Estimated by a model fitted to DFT

Task: estimate the ML-estimated r2SCAN result for P_O + V_O complex [-1] in In2O3 (space group Ia-3) (bixbyite).
Answer: activation energy for migration 2.66 eV

Q: What does estimated HSE06 give for F occupying one O site immediately neighbouring one Na atom in an interstitial position in rutile GeO2 (remark: shallow levels aren't counted)?
A: The ε(+2/0) above the valence band maximum is 3.63 eV.

Q: What does ML-estimated HSE06 give for the Cl_N-W_Al complex in wurtzite AlN (remark: shallow levels aren't counted)?
A: The transition level above valence band (+1/0) is 4.09 eV.

Task: estimate the ML-estimated r2SCAN result for migration of interstitial carbon in Si2N2O (space group Cmc21) (orthorhombic, charge -2).
Answer: migration barrier 1.99 eV

Task: estimate the ML-predicted HSE06 result for the Hf_Ga-Hf_In pair in InGaZnO4 (space group P2/m) (an ordered alloy).
Answer: binding energy (positive if they attract) (Fermi level at the valence band's top) -0.03 eV

Task: estimate the estimated HSE06 result for the 1NN complex of the Ge-on-Ga substitution with the Na_Ga substitutional defect in wurtzite GaN (space group P63mc).
Answer: binding energy associated with Ge_Ga(+1) + Na_Ga(-1) → Ge_Ga–Na_Ga(0) 0.7 eV

Task: estimate the ML-HSE06 result for the Sr_C-Ti_Si complex in 4H-SiC (space group P63mc) (remark: shallow levels aren't counted).
Answer: (-1/-2) level measured from the valence band maximum 2.41 eV

Task: estimate the estimated HSE06 result for Cl interstitial with charge -1 in MgO (rock-salt).
Answer: hopping barrier for long-range diffusion 1.41 eV